Predictions of a model fitted to DFT for possibly hypothetical materials

crystal & space group & method & −Re(ε)/Im(ε) at a wavelength of 633 nm \\
\hline
tetragonal Ca₂Ga₂Co₄IrPt₃ & P4/nmm & ML-r²SCAN & 0.23 \\
tetragonal Ca₂LaPt₂ & P4/mbm & ML-r²SCAN & 0.09 \\
Ni8GaRh2 & C2/m & ML-r²SCAN & 0.60 \\
In5Si & Cmmm & ML-r²SCAN & 1.60 \\
rhombohedral Ca₆Y₃Se₂S₄ & R-3m & ML-r²SCAN & 0.61 \\
orthorhombic La₈YbMgRu₂Au₇ & Pnma & ML-r²SCAN & 0.26 \\
LaGaC & C2/m & ML-r²SCAN & 0.07 \\
tetragonal La₅Ir₂Sb & I4/mcm & ML-r²SCAN & 0.06 \\
trigonal Hf₂Ga₃Ni₈BiPt₆ & P321 & ML-r²SCAN & 0.08 \\
Ti6V6AgAs8Au & Cmcm & ML-r²SCAN & 0.00 \\
Ba3MgZr4In6Ir14 & Cm & ML-r²SCAN & 0.05 \\
tetragonal Cu₁₅AuGa₄ & P4/mmm & ML-r²SCAN & 2.11 \\